Machine-learning estimates, not calculations

MgCu2(110) [Fd-3m]/W(110) [Pm-3n] junction by surrogate r2SCAN+rVV10 -> work of separation 4.6 J m-2
ScSi(010) [Cmcm]/BN(110) [F-43m] junction by surrogate r2SCAN+rVV10 (remark: this method failed a lab check: work of separation) -> work of separation 1.9 J m-2
SmRh(110) [Pm-3m]/Li2Se(110) [Fm-3m] junction by surrogate r2SCAN+rVV10 (remark: this method failed a lab check: work of separation) -> work of separation 1 J m-2
AuBr(001) [P42/ncm]/ZnTiO3(0001) [R-3] junction by surrogate r2SCAN+rVV10 -> work of separation 0.3 J m-2
Sb(0001)–C49-type TiSi2(111) interface by surrogate r2SCAN+rVV10 (remark: this method has passed no lab check, and failed one on pairs that react) -> work of separation 0.8 J m-2
Pm-3n Cr3Si(110) on Fm-3m Rb2Se(110) by surrogate r2SCAN+rVV10 (remark: this method failed a lab check: work of separation) -> work of separation 1 J m-2
TlInS2(0001) [P63/mmc]/TlF3(101) [Pnma] junction by surrogate r2SCAN+rVV10 -> work of separation 0.9 J m-2
Os(10-11) [P63/mmc]/Pd(100) [Fm-3m] junction by surrogate r2SCAN+rVV10 -> work of separation 5.1 J m-2
MnIr(112) [P4/mmm]/Pt3Ge(101) [I4/mcm] junction by surrogate r2SCAN+rVV10 -> work of separation 3.9 J m-2
PdTe(10-11) [P63/mmc]/RuSb2(110) [Pnnm] junction by surrogate r2SCAN+rVV10 (remark: this method failed a lab check: work of separation) -> work of separation 1.1 J m-2
LuIr2(110) [Fd-3m]/BaSe3(100) [P-421m] junction by surrogate r2SCAN+rVV10 (remark: this method failed a lab check: work of separation) -> work of separation 2.6 J m-2
MnPt(001) [P4/mmm]/Al5C3N(0001) [P63/mmc] junction by surrogate r2SCAN+rVV10 (remark: this method failed a lab check: work of separation) -> work of separation 1.9 J m-2